Output of a DFT surrogate for known or invented materials (not first-principles results).

compound, space group, system, method, remark, IP [eV]
(0001) potassium gallium sulfate surface, "P-3m1, trigonal", -, ML-r2SCAN+rVV10, -, 5.97
(111) Ba2O6TeZn surface, "Fm-3m, cubic", -, ML-r2SCAN+rVV10, -, 4.82
MgN2O6, C2/m, (20-1) surface, ML-r2SCAN, -, 8.03
(110) Mg2O6TaY surface, "Pc, monoclinic", -, ML-r2SCAN, -, 6.23
(11-21) F4InN2O4 surface, "P321, trigonal", -, ML-r2SCAN+rVV10, -, 8.47
Cu2MgTeO6, R-3m, (10-11) surface, ML-r2SCAN, -, 5.72
(0001) F6MgNaRh surface, "P-31c, trigonal", -, ML-r2SCAN, -, 5.70
(110) Mg2O4Pb surface, "P4122, tetragonal", -, ML-r2SCAN, -, 6.14
(001) germanium nitride surface, "Pnma, orthorhombic", -, ML-r2SCAN, -, 5.96
(011) CsGeNbS5 surface, "P-1, triclinic", -, ML-r2SCAN+rVV10, -, 5.48
(100) AgCs8Cu7S32 surface, "P21/c, monoclinic", -, ML-r2SCAN+rVV10, -, 4.01
(101) Cs2KO7RbV2 surface, "C2/m, monoclinic", -, ML-r2SCAN, -, 4.97
Sr2BeN2, C2/m, (131) surface, ML-r2SCAN+rVV10, -, 2.68
(001) Ca2ClKO6 surface, "Cm, monoclinic", -, ML-r2SCAN+rVV10, -, 3.96
Rb3CuTe2, R-3c, (10-14) surface, ML-r2SCAN+rVV10, -, 3.30
(001) BeMgS2 surface, "Pnma, orthorhombic", -, ML-r2SCAN+rVV10, -, 6.69
(0001) CaMg5Sb4 surface, "P-3m1, trigonal", -, ML-r2SCAN+rVV10, -, 4.07
(13-1) Hf2O6Pd surface, "C2/c, monoclinic", -, ML-r2SCAN, -, 6.71
(100) AgAs2 surface, "Pna21, orthorhombic", -, ML-r2SCAN, -, 4.63
(001) zinc pyrophosphate surface, "P-1, triclinic", -, ML-r2SCAN, -, 8.05
(11-23) ClCsF11Tc2Tl2 surface, "R3, rhombohedral", -, ML-r2SCAN, -, 6.21
(11-1) CaNa3O5Sb surface, "P-1, triclinic", -, ML-r2SCAN, -, 4.63
Ba2GeO4, I4/mmm, (103) surface, ML-r2SCAN+U, -, 4.56
(001) CuNi4O5 surface, "Pnnm, orthorhombic", -, ML-r2SCAN+U, -, 4.71
(010) AuH6RuZn surface, "P21/c, monoclinic", -, ML-PBEsol, -, 5.05
(110) Ca2O5V surface, "Cmc21, orthorhombic", -, ML-r2SCAN+rVV10, -, 5.58
(01-11) O2SeSm2 surface, "P-3m1, trigonal", -, ML-r2SCAN, 4f levels left out, 4.94
(111) BiInS6Y2 surface, "Ibca, orthorhombic", -, ML-r2SCAN, -, 5.98
(001) CaMg7O64Zn56 surface, "Cm, monoclinic", -, ML-r2SCAN, -, 5.86
(11-20) Fe3NbO7 surface, "R3m, rhombohedral", -, ML-r2SCAN+U, -, 6.84
TlMnIO6, P312, (10-11) surface, ML-r2SCAN, -, 6.43
(0001) O26V2W7 surface, "P321, trigonal", -, ML-r2SCAN+U, -, 8.86